# ML estimates for materials that may not exist (not calculations)

Formula  Space group  Theory  Remark  Result
Si0.89Ca0.11O0.774N0.744 glass  -  ML-r2SCAN+rVV10  a learned potential made the glass  average bond distance 1.816 Å
Zn2Tl4GeSiP8  P2  ML-HSE06  -  estimated band gap with SOC 0.99 eV
AlFeNi2O5  P-1  ML-r2SCAN+U  -  energy gain of the FM state over the most stable alternative spin configuration -97 meV per magnetic atom
Li3POSe3  Cmc21  ML-r2SCAN  -  total intensity of the IR-active modes 3347 km/mol